According to ML-DFT-r2SCAN, KIF$_4$ (No. 71) has an elastic stiffness constant C$_{12}$ of 16 GPa.
According to ML-DFT-r2SCAN, La$_4$Zn$_4$Ni$_6$Ge$_2$As$_{11}$ (No. 115) has a reflectance (λ = 633 nm) of 50.2 %.
At the ML-DFT-r2SCAN level, Na$_{10}$Ca$_5$Nb$_6$Sb$_4$O$_{35}$ (No. 25) shows a r2SCAN-calculated gap in the absence of spin-orbit effects of 2.71 eV.
According to ML-r2SCAN+rVV10, Rb$_3$NaHg$_2$Mn$_9$ (No. 164) has a DFT+SOC formation energy of 0.13 eV atom⁻¹.
According to ML-DFT-r2SCAN, LaMgTeO$_6$ (No. 163) has an estimated SOC-corrected band gap of 0.01 eV.
At the ML-r2SCAN+rVV10 level, palladium(111)/yttrium tantalate (−111) (remark: this method failed a lab check) shows an interfacial work of adhesion (bounded above by 2γ of the metal) of 1.05 J/m^2.
At the ML-DFT-r2SCAN level, MgPtTeO6 (P-31c) shows a phonon band center of 415 cm^-1.
According to ML-DFT-r2SCAN, Ti$_2$FeIn$_2$ (No. 141) has an interband part of Im ε(ω) at a photon energy of 3 eV of 19.0.